{"compound": "amorphous Ge50Ga26Te24", "method": "ML-r²SCAN+rVV10", "remark": "a learned potential made the glass", "E_form [eV atom⁻¹]": 0.00}
{"compound": "amorphous Si54Co46 oxynitride with 42% N", "method": "ML-r²SCAN+rVV10", "remark": "a learned potential made the glass", "E_form [eV atom⁻¹]": -1.69}
{"compound": "a-Ti0.54Ge0.46O2", "method": "ML-r²SCAN+rVV10", "remark": "a learned potential made the glass", "E_form [eV atom⁻¹]": -2.55}
{"compound": "a-SiBOxNy (Si:B = 70:30, O:N = 61:39)", "method": "ML-r²SCAN+rVV10", "remark": "a learned potential made the glass", "E_form [eV atom⁻¹]": -2.03}
{"compound": "a-SiAlOxNy (Si:Al = 61:39, O:N = 70:30)", "method": "ML-r²SCAN+rVV10", "remark": "a learned potential made the glass", "E_form [eV atom⁻¹]": -2.40}
{"compound": "amorphous Ni61B39 oxide", "method": "ML-r²SCAN+rVV10", "remark": "a learned potential made the glass", "E_form [eV atom⁻¹]": -1.97}
{"compound": "a-Ti0.63N0.37 (density 2.535 g/cm³)", "method": "ML-r²SCAN+rVV10", "remark": "a learned potential made the glass", "E_form [eV atom⁻¹]": -1.25}
{"compound": "amorphous La49Hf44Zr7 oxide", "method": "ML-r²SCAN+rVV10", "remark": "a learned potential made the glass", "E_form [eV atom⁻¹]": -3.76}
{"compound": "amorphous Hf65Si18Cu17 oxide", "method": "ML-r²SCAN+rVV10", "remark": "a learned potential made the glass", "E_form [eV atom⁻¹]": -3.29}
{"compound": "a-Ta0.64C0.15N0.21 (density 2.351 g/cm³)", "method": "ML-r²SCAN+rVV10", "remark": "a learned potential made the glass", "E_form [eV atom⁻¹]": -0.45}
{"compound": "a-Ga–Se–S (10 at.% Ga, 60 at.% Se and 30 at.% S)", "method": "ML-r²SCAN+rVV10", "remark": "a learned potential made the glass", "E_form [eV atom⁻¹]": -0.05}
{"compound": "a-Ge0.16Sb0.33Te0.51", "method": "ML-r²SCAN+rVV10", "remark": "a learned potential made the glass", "E_form [eV atom⁻¹]": 0.04}
{"compound": "a-Si0.58Al0.23Hf0.19O1.885", "method": "ML-r²SCAN+rVV10", "remark": "a learned potential made the glass", "E_form [eV atom⁻¹]": -3.13}
{"compound": "a-Ta0.43Al0.36Hf0.21O2.035", "method": "ML-r²SCAN+rVV10", "remark": "a learned potential made the glass", "E_form [eV atom⁻¹]": -3.23}
{"compound": "a-Zr0.8Ta0.15Nb0.05O2.1", "method": "ML-r²SCAN+rVV10", "remark": "a learned potential made the glass", "E_form [eV atom⁻¹]": -3.52}
{"compound": "amorphous Ge44In56", "method": "ML-r²SCAN+rVV10", "remark": "a learned potential made the glass", "E_form [eV atom⁻¹]": 0.12}
{"compound": "a-Ge0.07Sb0.03Te0.28Se0.62", "method": "ML-r²SCAN+rVV10", "remark": "a learned potential made the glass", "E_form [eV atom⁻¹]": 0.02}
{"compound": "a-Ti0.18Ge0.43Sb0.21Se0.18", "method": "ML-r²SCAN+rVV10", "remark": "a learned potential made the glass", "E_form [eV atom⁻¹]": -0.17}
{"compound": "a-SiBOxNy (Si:B = 54:46, O:N = 94:6)", "method": "ML-r²SCAN+rVV10", "remark": "a learned potential made the glass", "E_form [eV atom⁻¹]": -2.65}
{"compound": "amorphous Sc61Ta39 oxynitride with 33% N", "method": "ML-r²SCAN+rVV10", "remark": "a learned potential made the glass", "E_form [eV atom⁻¹]": -2.87}
{"compound": "a-Al0.77Si0.15P0.08O1.655", "method": "ML-r²SCAN+rVV10", "remark": "a learned potential made the glass", "E_form [eV atom⁻¹]": -3.10}
{"compound": "amorphous Zr30Hf25Ti24Y21 oxide", "method": "ML-r²SCAN+rVV10", "remark": "a learned potential made the glass", "E_form [eV atom⁻¹]": -3.67}
{"compound": "amorphous Ga32Si21P12Se35", "method": "ML-r²SCAN+rVV10", "remark": "a learned potential made the glass", "E_form [eV atom⁻¹]": -0.33}
{"compound": "a-Zn0.36Si0.64", "method": "ML-DFT-r2SCAN", "remark": "a learned potential made the glass", "E_form [eV atom⁻¹]": 0.24}